Approximate values from a learned model for materials that may not exist (not first-principles results).

ML-r²SCAN gives a neutral O vacancy in LaNb3O9 (P21/m) (O-rich) a formation energy of 5.04 eV. ML-r²SCAN predicts that In2N (Imma) has a heat of formation of 0.10 eV/atom.